Output of a DFT surrogate (not first-principles results)

ML-r2SCAN+rVV10 with HSE06 band edges run on film of CdF₂(110) on In₂Ge₂O₇(110) finished: valence band discontinuity ΔEv (positive if higher in CdF₂) = -1.42 eV
ML-r2SCAN+rVV10 with HSE06 band edges run on film of SrY₂O₄(001) on BAs(111)A, lattice match 2 finished: valence band discontinuity ΔEv (positive if higher in SrY₂O₄) = -3.82 eV
ML-r2SCAN+rVV10 with HSE06 band edges run on film of Cu₂O(110) on monoclinic Ga₂O₃(100) finished: valence band discontinuity ΔEv (positive if higher in Cu₂O) = 2.95 eV
ML-r2SCAN+rVV10 with HSE06 band edges run on film of Rb₃AuO(110) on PbTe(100) finished: valence band discontinuity ΔEv (positive if higher in Rb₃AuO) = 0.49 eV
ML-r2SCAN+rVV10 with HSE06 band edges run on 4H SiC(0001)A on P63mc ZnO(11-20) finished: valence band discontinuity ΔEv (positive if higher in SiC) = 1.34 eV
ML-r2SCAN+rVV10 with HSE06 band edges run on film of tetragonal GeO₂(100) on AgGaSe₂(101) finished: valence band discontinuity ΔEv (positive if higher in GeO₂) = -3.26 eV
ML-r2SCAN+rVV10 with HSE06 band edges run on film of Mg₂V₂O₇(001) on BaSnO₃(100) finished: valence band discontinuity ΔEv (positive if higher in Mg₂V₂O₇) = -0.71 eV
ML-r2SCAN+rVV10 with HSE06 band edges run on film of Cu₂ZnSiS₄(010) on ZnSe(110) finished: valence band discontinuity ΔEv (positive if higher in Cu₂ZnSiS₄) = 0.31 eV
ML-r2SCAN+rVV10 with HSE06 band edges run on film of Ba₂SnO₄(001) on Sr₃P₂O₈(0001) finished: valence band discontinuity ΔEv (positive if higher in Ba₂SnO₄) = 1.00 eV
ML-r2SCAN+rVV10 with HSE06 band edges run on P63mc InN(10-10) on P63/m PrBr3(11-20) (remark: 4f levels left out) finished: valence band discontinuity ΔEv (positive if higher in InN) = 1.76 eV
ML-r2SCAN+rVV10 with HSE06 band edges run on film of AgBr(100) on MgTa₂O₆(100) finished: valence band discontinuity ΔEv (positive if higher in AgBr) = 2.62 eV
ML-r2SCAN+rVV10 with HSE06 band edges run on film of AlInN₂(100) [wurtzite (11-20)] on perovskite CaSnO₃(010) finished: valence band discontinuity ΔEv (positive if higher in AlInN₂) = 1.66 eV